Surrogate-model predictions

Within ML-r2SCAN+rVV10, cubic Fe (110) with an α-Pt$_2$Si (101) overlayer is found to have a work of separation of 3.55 J/m². Within ML-r2SCAN+rVV10, hexagonal LaZn$_5$ (0001) with a cubic LaTe (100) overlayer is found to have a work of separation of 1.47 J/m².